Machine-learning estimates, not calculations

## MgO (magnesium oxide), complex of boron incorporated on the magnesium sublattice and chlorine incorporated on the oxygen sublattice
ML-predicted HSE06 hybrid DFT results
binding energy (positive if they attract) (B_Mg(-2) + Cl_O(+1) + e⁻ → B_Mg–Cl_O(-2)): 2.44 eV

## zinc-blende GaSb (F-43m), Mn on Ga's site next to a vacancy of Ga
surrogate HSE06 hybrid DFT results
binding energy (positive if they attract) (Mn_Ga(0) + v_Ga(-1) + h⁺ → Mn_Ga–v_Ga(0)): 0.28 eV

## HfO2 (Pca21), Fe on Hf's site next to W on Hf's site
estimated HSE06 hybrid DFT results
binding energy (positive if they attract) (between neutral defects): 2.61 eV

## 3C-SiC (F-43m), Al on Si's site next to vanadium (V, which isn't a vacancy) on C's site
ML-predicted HSE06 hybrid DFT results
binding energy (positive if they attract) (Al_Si(-1) + vanadium_C(+1) → Al_Si–vanadium_C(0)): 0.79 eV

## baddeleyite (zirconia), complex of lithium incorporated on the zirconium sublattice and tantalum incorporated on the zirconium sublattice
surrogate HSE06 hybrid DFT results
binding energy (positive if they attract) (Li_Zr(-3) + Ta_Zr(+1) → Li_Zr–Ta_Zr(-2)): 0.77 eV

## HfZrO4 (HZO) (Pc), complex of lanthanum incorporated on the zirconium sublattice and zinc incorporated on the hafnium sublattice, an ordered alloy
ML-HSE06 hybrid DFT results
binding energy (positive if they attract) (La_Zr(+1) + Zn_Hf(+1) → La_Zr–Zn_Hf(+2)): 1.08 eV

## rutile TiO2 (P42/mnm), Br on O's site next to Nb on Ti's site
surrogate HSE06 hybrid DFT results
binding energy (positive if they attract) (between neutral defects): -0.05 eV

## β-Ga2O3 (C2/m), interstitial Cu next to interstitial vanadium (V, which isn't a vacancy)
surrogate HSE06 hybrid DFT results
binding energy (positive if they attract) (Cu_i(+2) + vanadium_i(+2) → Cu_i–vanadium_i(+4)): -0.77 eV

## diamond-cubic Ge (Fd-3m), Sn on Ge's site next to interstitial Fe
estimated HSE06 hybrid DFT results
binding energy (positive if they attract) (between neutral defects): 0 eV

## Si (silicon), complex of a sodium substitutional and a nitrogen interstitial defect
ML-HSE06 hybrid DFT results
binding energy (positive if they attract) (Na_Si(-1) + N_i(0) → Na_Si–N_i(-1)): 1.49 eV

## sinoite (disilicon dinitride oxide), complex of lanthanum incorporated on the silicon sublattice and sulfur incorporated on the oxygen sublattice
estimated HSE06 hybrid DFT results
binding energy (positive if they attract) (between neutral defects): 1.41 eV

## GaAs (gallium arsenide), complex of aluminum incorporated on the gallium sublattice and oxygen incorporated on the arsenic sublattice
ML-HSE06 hybrid DFT results
binding energy (positive if they attract) (Fermi level at the conduction band's bottom): 0.58 eV

## rhombohedral LaAlO3 (R-3c), Ge on La's site next to Si on Al's site
ML-predicted HSE06 hybrid DFT results
binding energy (positive if they attract) (Ge_La(-3) + Si_Al(+1) → Ge_La–Si_Al(-2)): 0.53 eV

## β-silicon nitride, complex of iron incorporated on the silicon sublattice and scandium incorporated on the silicon sublattice
surrogate HSE06 hybrid DFT results
binding energy (positive if they attract) (between neutral defects): 0.74 eV

## InGaZnO4 (IGZO) (P2/m), complex of lithium incorporated on the gallium sublattice and tin incorporated on the gallium sublattice, an ordered alloy
surrogate HSE06 hybrid DFT results
binding energy (positive if they attract) (Fermi level at the conduction band's bottom): 0.93 eV

## hexagonal lanthanum oxide (P-3m1), complex of a hydrogen interstitial defect and a lanthanum self-interstitial
ML-predicted HSE06 hybrid DFT results
binding energy (positive if they attract) (H_i(-1) + La_i(+3) → H_i–La_i(+2)): 0.96 eV

## AlN (aluminum nitride), complex of a vacant nitrogen site and a manganese interstitial defect
estimated HSE06 hybrid DFT results
binding energy (positive if they attract) (between neutral defects): 2.18 eV

## bixbyite indium oxide (Ia-3), complex of sodium incorporated on the indium sublattice and a cobalt interstitial defect
ML-estimated HSE06 hybrid DFT results
binding energy (positive if they attract) (between neutral defects): 5.09 eV

## α-quartz SiO2 (P3221), Mg on Si's site next to interstitial Na
ML-predicted HSE06 hybrid DFT results
binding energy (positive if they attract) (Mg_Si(-2) + Na_i(+1) → Mg_Si–Na_i(-1)): 2.6 eV

## rutile GeO2 (P42/mnm), Zn on Ge's site next to interstitial Fe
ML-predicted HSE06 hybrid DFT results
binding energy (positive if they attract) (Fermi level at the valence band's top): 1.26 eV

## alpha-alumina (R-3c), complex of calcium incorporated on the aluminum sublattice and zinc incorporated on the aluminum sublattice
ML-HSE06 hybrid DFT results
binding energy (positive if they attract) (between neutral defects): 0.58 eV

## h-boron nitride, complex of magnesium incorporated on the boron sublattice and a copper interstitial defect
ML-predicted HSE06 hybrid DFT results
binding energy (positive if they attract) (Fermi level at mid-gap): 2.31 eV

## GaP (gallium phosphide), complex of carbon incorporated on the gallium sublattice and a hydrogen interstitial defect
ML-predicted HSE06 hybrid DFT results
binding energy (positive if they attract) (C_Ga(-1) + H_i(-1) → C_Ga–H_i(-2)): 1.26 eV

## GaN (gallium nitride), complex of cadmium incorporated on the gallium sublattice and niobium incorporated on the gallium sublattice
estimated HSE06 hybrid DFT results
binding energy (positive if they attract) (Fermi level at mid-gap): 1.13 eV

## diamond (carbon), complex of a nitrogen substitutional and a chlorine interstitial defect
estimated HSE06 hybrid DFT results
binding energy (positive if they attract) (N_C(+1) + Cl_i(0) → N_C–Cl_i(+1)): 2.02 eV

## cubic Sc2O3 (Ia-3), Y on Sc's site next to Y on Sc's site
ML-estimated HSE06 hybrid DFT results
binding energy (positive if they attract) (Y_Sc(0) + Y_Sc(+1) → Y_Sc–Y_Sc(+1)): 0.11 eV

## 2H-tungsten diselenide, complex of tin incorporated on the tungsten sublattice and a vacant tungsten site
surrogate HSE06 hybrid DFT results
binding energy (positive if they attract) (Sn_W(0) + v_W(0) → Sn_W–v_W(0)): 0.87 eV

## molybdenite (molybdenum disulfide) (P6_3/mmc), complex of silver incorporated on the molybdenum sublattice and lanthanum incorporated on the molybdenum sublattice
surrogate HSE06 hybrid DFT results
binding energy (positive if they attract) (Ag_Mo(0) + La_Mo(-1) → Ag_Mo–La_Mo(-1)): 0.72 eV

## CuAu-I ordered InGaAs2 (P-4m2), complex of hafnium incorporated on the gallium sublattice and phosphorus incorporated on the arsenic sublattice, an ordered alloy
ML-estimated HSE06 hybrid DFT results
binding energy (positive if they attract) (Hf_Ga(+1) + P_As(0) → Hf_Ga–P_As(+1)): 0.06 eV